Surrogate-model predictions for real and hypothetical materials (not simulated directly):

Cu-Zn-Al compound Cu5ZnAl2 (space group I4/mmm, No. 139) by ML-r²SCAN -> G 49 GPa
SnV2O6 (space group C2/c), Sn on V's site by ML-r2SCAN with HSE06 band edges (remark: further charges may be stable) -> (0/-) CTL above the VBM 1.01 eV